# Properties predicted by machine learning (not simulated directly)

Compound; Space group; Theory; E_f [eV atom⁻¹]
Sr9Ca3V2Ni12W6O46; C2/c; ML-r²SCAN+U; -2.39